# Surrogate-model predictions for possibly hypothetical materials

| compound | theory | remark | electron Schottky barrier [eV] |
|---|---|---|---|
| Cu(100)–1L-ZrS₃ interface | ML-r2SCAN+rVV10 with HSE06 band edges | this method failed a lab check | 0.25 |
| monolayer h-BN on CoSi2(110) | ML-r2SCAN+rVV10 with HSE06 band edges | this method failed a lab check | 3.56 |
| VN(100)–1L-WSe₂ interface | ML-r2SCAN+rVV10 with HSE06 band edges | this method failed a lab check | 0.43 |
| Au(111)–1L-SnSe interface | ML-r2SCAN+rVV10 with HSE06 band edges | this method failed a lab check | 1.02 |
| monolayer MoSi2N4 on Cd(10-10) | ML-r2SCAN+rVV10 with HSE06 band edges | this method failed a lab check | 0.32 |
| monolayer MoSi2N4 on NbN(100) | ML-r2SCAN+rVV10 with HSE06 band edges | this method failed a lab check | -0.15 |
| Zn(101̄0)–1L-Sb₂Te₃ interface | ML-r2SCAN+rVV10 with HSE06 band edges | this method failed a lab check | -0.15 |
| RhTe₂–1L-WS₂ interface | ML-r2SCAN+rVV10 with HSE06 band edges | this method failed a lab check | 1.12 |
| Au(100)–1L-ZrSe₃ interface | ML-r2SCAN+rVV10 with HSE06 band edges | this method failed a lab check | 0.33 |
| PtTe–1L-PdSe₂ interface | ML-r2SCAN+rVV10 with HSE06 band edges | this method failed a lab check | 1.10 |
| monolayer WSe2 on Ru(0001) | ML-r2SCAN+rVV10 with HSE06 band edges | this method failed a lab check | 0.84 |
| monolayer arsenene on Mg(10-10) | ML-r2SCAN+rVV10 with HSE06 band edges | this method failed a lab check | 0.50 |
| Cd(0001)–1L-ZrS₂ interface | ML-r2SCAN+rVV10 with HSE06 band edges | this method failed a lab check | 0.27 |
| As(0001)–1L-PtS₂ interface | ML-r2SCAN+rVV10 with HSE06 band edges | this method failed a lab check | 0.43 |
| monolayer MoSe2 on Nb(100) | ML-r2SCAN+rVV10 with HSE06 band edges | this method failed a lab check | 0.76 |
| monolayer HfSe2 on Ta2Se | ML-r2SCAN+rVV10 with HSE06 band edges | this method failed a lab check | 0.18 |